# Output of a DFT surrogate for real and hypothetical materials (not first-principles results)

Crystal  Space group  Method  Estimated energy gap [eV]
CoCl8O12  P2_12_12, No. 18  ML-DFT-HSE06  2.86
C8H8KF3N4O3S  P-1, No. 2  ML-DFT-HSE06  4.88